About these data: all values are estimated by a machine-learned model of the named method and are neither calculated nor measured. Some random noise has been added.

If you need the binding energy (positive if they attract) (between neutral defects) for the complex formed by a Be atom occupying a Ge lattice site and a Pt atom occupying a Si lattice site in zinc-blende SiGe (an ordered alloy), ML-predicted HSE gives about 0.4 eV.
Here the relaxed work of separation (impurity left on the energetically preferred surface) for Ba (110) on B-terminated VB₂ (0001) with 1/3 ML of N where the two meet (remark: this method has passed no lab check, and failed one on pairs that react) is given by ML-predicted r²SCAN+rVV10 as 2.5 J m⁻².
[ML-predicted r²SCAN] The relaxed work of separation for the Os (0001)/B-terminated NbB₂ (0001) stack with 10.3 C atoms per square nanometre between the layers (remark: not checked against measurements) is 2.5 J m⁻².
Q: What is the ML-predicted HSE pair binding energy for neutral defects (> 0 is attractive) for the $\mathrm{Cu_{i}}$–$\mathrm{Ni_{Ga}}$ pair in gallium antimonide? A: 0.6 eV.
The ML-predicted HSE result for the total complex binding energy (summed formation energies of the neutral constituents minus that of the neutral cluster) of a vacancy with one Ga and two Te on neighbouring lattice sites in diamond-cubic Ge (Fd-3m) is 5.04 eV.
We report the ML-predicted r²SCAN energy of segregation (dopant at the optimal interface site minus dopant in the semiconductor) for Ge at a site normally held by Si at the Ir (fcc)/Si (111) interface (remark: an idealized interface) as -0.10 eV.
